Calculated results with some random noise added

According to approximate HSE06, a hydrogen–yttrium defect pair (Hᵢ–Y_Al) in sapphire (Al₂O₃) has an association energy (neutral defects, positive = bound) of 0.16 eV. According to approximate HSE06, a sulfur–carbon defect pair (S_O–C_O) in monoclinic HfO₂ (remark: the host may rearrange around C_O–S_O(+8); C_O–S_O(+8) may not be converged; C_O–S_O(+6) may not be converged; a level of C_O–S_O may be missing) has a (8+/6+) transition level above the valence band of 0.58 eV. According to approximate HSE06, a carbon–carbon defect pair (C_N–C_N) in Al1 N1 has an association energy (C_N⁻ + C_N⁰ → (C_N-C_N)⁻, positive = bound) of 0.78 eV. According to approximate r²SCAN, vacancy-assisted diffusion of substitutional silicon on indium sites in bixbyite In₂O₃ (doubly negative) has a ΔEm for 3D migration of 1.84 eV. According to approximate HSE06, an yttrium–lanthanum defect pair (Y_Hf–La_Hf) in ordered Hf₀.₅Zr₀.₅O₂ in No. 7 (chemically ordered alloy) (remark: the host may rearrange around La_Hf–Y_Hf(+1); the host may rearrange around La_Hf(+1)) has an association energy (La_Hf⁺ + Y_Hf⁰ → (La_Hf-Y_Hf)⁺, positive = bound) of 0.81 eV.